Machine-learning estimates, not calculations

estimated r²SCAN+rVV10 predicts that Pm-3m HoMg(100) on Pnma Cr3C2(001) has a work of separation of 3.51 J/m^2. estimated r²SCAN+rVV10 predicts that vanadium(100) covered by trititanium aluminide (0001) has a work of separation of 3.95 J/m^2.